Estimates, from a fitted model

Columns: ML-estimated elastic constant C12 [GPa]; ML-estimated Young modulus [gigapascals]; ML-estimated volume per atom [Å³]; ML-estimated characteristic Debye temperature [K]
FeGeCu2 = 102 155 12.4 354
Pd₀.₈₉Al₀.₁₁ = 146 146 14.6 280
Ho₀.₉Sc₀.₁ = 27.5 64 31 187
Cr1 K1 Mo1 O4 = 75 135 13.1 434
Ba2 Se3 [No. 166] = 15.4 41.1 33 175
Ca₂.₉₉Mg₀.₀₁Co₁.₉₆Al₀.₀₄Si₃O₁₂ = 93 238 10.6 730
B2 Pt1 = 198 242 9.6 404
HBrO3 = 13.2 28.9 13.0 247
B12 Nb1 = 139 471 7.6 992
Ce4 Mg1 Pd1 = 24.7 42.3 30 157
Mg₀.₂As₀.₈PbO₃ = 40.4 75 14.8 280
Mn₀.₁₇Pt₀.₈₃ = 198 228 15.0 265
Al₁.₀₁Pt₂.₉₉ = 195 245 14.5 290
Al1 Cd1 F8 Mn1 Na1 = 52 76 12.7 383
Nb0.22Ni0.78 = 167 236 12.1 390
Eu3C4 = 33.3 83 17.6 276
CsNdSe2 = 19.8 53 34 199
Hf2Ta6C11 = 146 480 11.0 560
KCo₀.₉₉Ni₀.₀₁F₄ = 30.0 60 14.2 331
Ga0.85Al0.15 [Fm-3m] = 36.1 67 18.5 268
ZrF2 = 62 106 13.1 382
Ag1 Cl6 La1 Rb2 = 16.1 22.8 31 162
Fe₂.₉₂₅Ca₀.₀₈₁Mg₀.₀₆₉Al₁.₉As₀.₁Si₂.₉O₁₂ [No. 230] = 110 232 9.6 709
Ba2FeMo0.2W0.8O6 = 102 147 13.4 363